These notes report only estimates from a machine-learned model of what the named methods would give, not calculations or measurements. Some random noise has been added.

We consider a layer of Fe(110) on a substrate of β-NaFeO2-type MgSiN2(100) with 0.55 ML of H sandwiched between them (remark: this method failed its lab check), for which the ML-r2SCAN+rVV10 relaxed work of separation (cost per unit area of detaching the film, with the impurity on the more favourable face) is about 1.74 J m⁻².
Estimated relaxed interfacial work of separation for a film of Na(110) on TiO2-terminated cubic perovskite-type SrTiO3(001) with Mn impurities at 1.2e15 cm⁻² at the interface (remark: not checked against measurements) (ML-r2SCAN meta-GGA): about 1.5 J m⁻².
In the ML-r2SCAN meta-GGA description of the Cu(001)/ζ-Fe2N-type W2C(111) stack with a sheet density of 6.1e14 C atoms per cm² between the layers (remark: not checked against measurements), the relaxed separation work (lower of the values for leaving the impurity on the film or on the substrate) is 2.39 J m⁻².
For the Mg(0001)/HfO2(-111) (baddeleyite type) stack with 1/2 ML of F between the layers (remark: this method failed a lab check: a work of adhesion's change between two substrates), ML-r2SCAN+rVV10 gives the separation energy per unit area (after relaxation, impurity kept on the side that minimizes the energy) as 1.3 J m⁻².
Based on ML-r2SCAN meta-GGA, the relaxed separation work (lower of the values for leaving the impurity on the film or on the substrate) for a layer of Rh(111) on a substrate of rock salt-type TiN(001) with Cr at a coverage of 0.33 ML sandwiched between them (remark: not checked against measurements) is estimated at about 3.1 J m⁻².
ML-r2SCAN+rVV10 | an overlayer of Pd(001) on tugarinovite-type MoO2(-101) with 6.8e14 Cl atoms per square centimetre at the buried interface (remark: this method has passed no lab check, and failed one on pairs that react) | relaxed separation work | about 0.5 J m⁻²
Note on an overlayer of Pd(111) on ZrO2(001) (tetragonal zirconia type) with 3.9 Cr atoms per square nanometre at the buried interface (remark: this method failed a lab check: a work of adhesion's change between two substrates): relaxed work of separation (impurity left on the energetically preferred surface) with ML-r2SCAN+rVV10 is about 1.5 J m⁻².
The predicted relaxed film-substrate work of separation for a film of Sc(0001) on B-terminated aluminium diboride-type HfB2(0001) with C at 5.0 atoms per nm² at the interface (remark: not checked against measurements), using ML-r2SCAN meta-GGA, is about 3.9 J m⁻².
Checked the ML-r2SCAN meta-GGA relaxed separation energy per unit area for Co(0001) bonded to rock salt-type TiC(110) with 2.8 F atoms per square nanometre in between (remark: not checked against measurements) and got 3.4 J m⁻².
The ML-r2SCAN meta-GGA relaxed separation work for the Sn(100)/rock salt-type ZrN(001) interface after the addition of N impurities at 7.6e14 cm⁻² (remark: not checked against measurements) is about 1.4 J m⁻².
Checked the ML-r2SCAN meta-GGA work of adhesion (energy per area to part the interface into relaxed surfaces, leaving the impurity where the energy is lower) for the interface between Ir(001) and bixbyite-type Y2O3(110) containing S at a dose of 2.5e14 cm^-2 (remark: not checked against measurements) and got 1.0 J m⁻².
